Approximate values from a learned model

## HgSn3Se7 (P-3, #147)
ML-r2SCAN+rVV10 results
formation energy per atom: -0.4 eV/atom

## Hf3CrMo2C5 (Cm, #8)
ML-r2SCAN results
intrinsic resistivity at 300 K: 78 micro-ohm cm

## amorphous Ti60Co40 oxynitride with 50% N
ML-r2SCAN+rVV10 results
remark: a learned potential made the glass
elastic modulus: 143 GPa

## junction between PbZrO3 and KxAg1−xNbO3 (x = 0.5), strained to NdScO3 (001)
an ML model of a dielectric-dependent hybrid+SOC results
remark: this method failed a lab check
electron barrier from the first layer into the second layer: -1.2 eV

## Hf2Zr7InC8Sb (P-6m2)
ML-r2SCAN results
plasma frequency: 3.3 eV

## interface between GaRu and a-Al2O3
ML-r2SCAN results
remark: a learned potential made the glass
work of separation with slabs frozen at the interface geometry: 0.8 J m⁻²

## YCuS2(001)/CuInS2(110) junction
ML-r2SCAN+rVV10 with HSE06 band edges results
hole barrier from the film into the substrate: -0.7 eV

## junction between SrSnxGe1−xO3 (x = 0.5) and LaScO3, strained to BaSn0.5Ti0.5O3 (001)
an ML model of a dielectric-dependent hybrid+SOC results
remark: this method failed a lab check
electron barrier from the first layer into the second layer: 3.3 eV

## B55Y25C20 glass
ML-r2SCAN results
remark: a learned potential made the glass
ρ: 4.7 g/cm3

## monolayer α-In2Se3 (tetrahedral In down) on Sc(10-10)
ML-r2SCAN+rVV10 results
unrelaxed interfacial cleavage energy: 6.5 J m⁻²

## Mn2Fe5OF2 (P2/m)
ML-HSE06 results
predicted band gap E_g: 0.0 eV

## ScAu2Zn (Fm-3m)
ML-revTPSS results
predicted band gap E_g: 0.0 eV

## Al0.8125Ga0.1875As0.75Sb0.25/In0.9375Ga0.0625P on InP(001)
ML-HSE06+SOC results
remark: this method failed a lab check
electron barrier from the first layer into the second layer: -0.5 eV

## Na2HfO3 (C2/c)
ML-r2SCAN results
static relative permittivity: 12

## (100) Pb2CaTeO6 surface (Fm-3m, #225), from the bulk band edges
ML-r2SCAN results
valence band maximum below the vacuum level: 6.0 eV

## Sc5SnCl4 (I4/m)
ML-r2SCAN results
intrinsic resistivity at 300 K: 76 micro-ohm cm

## potassium in nickel at 500 K
ML-r2SCAN results
free energy change per solute atom on segregation from the bulk to grain boundaries: -2.0 eV

## langasite-type Pb3Mn3(TeO6)(PO4)2
ML-r2SCAN+U and HSE06 results
high-frequency relative permittivity: 3.5

## BaHfOS2 (P4/mmm, #123)
ML-HSE06 with spin-orbit coupling where it matters, over all directions results
m_e*: 0.3 m0

## junction between In0.6875Al0.25Ga0.0625As and GaAs, strained to InP (001)
ML-HSE06+SOC results
remark: this method failed a lab check
hole barrier from the first layer into the second layer: -0.2 eV

## CaBF5 (P21/c)
ML-r2SCAN+U and HSE06 results
high-frequency relative permittivity: 1.9

## low-temperature Ru2Ge3, Bi substitutional on Ge, in the growth that favours it most
ML-r2SCAN with HSE06 band edges results
remark: further charges may be stable
defect formation enthalpy with the Fermi energy at midgap: 1.2 eV

## AlCu4Ni (F-43m, #216)
ML-r2SCAN results
formation energy per atom: -0.1 eV/atom

## P-3m1 La2O2Se(01-11) on P-4m2 AlInAs2(001) [zincblende (100)]
ML-r2SCAN+rVV10 results
remark: this method failed a lab check
work of separation: 0.8 J m⁻²

## (31-1) Ga3Bi4 surface (C2/m, #12)
ML-r2SCAN results
E_surf: 0.3 J m⁻²

## P63/mmc WSe2(0001) on P4/nmm WO3(001)
ML-r2SCAN+rVV10 with HSE06 band edges results
hole barrier from the film into the substrate: 2.0 eV

## junction between GaAs1−xPx (x = 0.0625) and InxAl1−xAs (x = 0.1875), strained to AlP0.9375Sb0.0625 (001)
ML-HSE06+SOC results
remark: this method failed a lab check
electron barrier from the first layer into the second layer: -0.3 eV

## Ag(111) contact to 1L WS2
ML-r2SCAN+rVV10 with HSE06 band edges results
remark: this method failed a lab check
electron Schottky barrier: 0.4 eV

## junction between HgxZn1−xTe (x = 0.4375) and Al0.25Ga0.75As0.6875Sb0.3125, strained to InP (001)
ML-HSE06+SOC results
remark: this method failed a lab check
hole barrier from the first layer into the second layer: 0.2 eV

## amorphous H34B40N20C6 at 1.897 g/cm³
ML-r2SCAN+rVV10 results
remark: a learned potential made the glass
ΔE_f: -0.4 eV/atom

## RbBiGeS4 (P21/c)
ML-r2SCAN results
ε_∞ (r2SCAN): 5.8

## junction between Si1−xGex (x = 0.625) and Si1−xGex (x = 0.03125), strained to ZnS0.5Se0.5 (001)
ML-HSE06+SOC results
remark: this method failed a lab check
hole barrier from the first layer into the second layer: 0.5 eV